A fitted model's guesses for known or invented materials:

With ML-r2SCAN, we obtain for orthorhombic YAg₆Zn₆ (Immm) a vF,rms of 6.70 ×10⁵ m/s.
With ML-r2SCAN, we obtain for triclinic PtNi₇Zn₄ (P-1) a vF,rms of 2.92 ×10⁵ m/s.
With ML-r²SCAN+rVV10, we obtain for monoclinic Rh₅IrSe₈ (P2) a vF,rms of 2.49 ×10⁵ m/s.
With ML-r2SCAN, we obtain for hexagonal YPd₂Ga₃ (P6/mmm) a vF,rms of 8.0 ×10⁵ m/s.
With ML-r2SCAN, we obtain for tetragonal Ba₃Sc₄ (I4/mmm) a vF,rms of 2.29 ×10⁵ m/s.
With ML-r2SCAN, we obtain for hexagonal TiTaCAs (P6₃mc) a vF,rms of 4.78 ×10⁵ m/s.
With ML-r2SCAN, we obtain for monoclinic Pt₂Ge₉ (P2₁/c) a vF,rms of 5.15 ×10⁵ m/s.
Calculations on orthorhombic La₅Mn₃Zn₁₀Fe₂ (Cmcm) with ML-r2SCAN yield a vF,rms of 2.03 ×10⁵ m/s.